Estimates for ideal, clean interfaces

TiSi2 (001) [Fddd]/UO3 (110) interface / surrogate r2SCAN+rVV10 (remark: this method failed a lab check: work of separation) / work of separation W_sep 1.9 J m⁻²